Surrogate-model predictions

| Formula | Symmetry | System | Method | Result |
|---|---|---|---|---|
| polar orthorhombic HfO2 | - | interstitial silver (Ag_i) diffusion, q = +2 | ML-r²SCAN | migration barrier 1.69 eV |
| theta-Al2O3 | - | complex of interstitial fluorine and interstitial lithium | surrogate HSE | binding energy (positive if they attract) (F_i(-1) + Li_i(+1) → F_i–Li_i(0)) 1.01 eV |
| MgO | Fm-3m | P on Mg's site next to Re on Mg's site | ML-HSE | binding energy (positive if they attract) (P_Mg(+1) + Re_Mg(+2) → P_Mg–Re_Mg(+3)) 0.09 eV |
| BeO | P63mc | Sb migration by the interstitial mechanism, wurtzite, charge +3 | ML-estimated r²SCAN | migration barrier 2.62 eV |